Within ML-r²SCAN, a (001)-oriented surface of MoO₃ [P2₁/c] is found to have an IP of 8.06 eV.
The (011) surface of ZnSiSb2 [Pna21] was studied in ML-r²SCAN, where its IP equals 4.70 eV.
A (010)-oriented surface of SrAg₃GaSe₄ [Pnna] was studied in ML-r²SCAN, where its IP equals 5.35 eV.
Within ML-r²SCAN, a (13-2)-oriented surface of Sr₂Y₂O₅ [C2/c] is found to have an IP of 4.38 eV.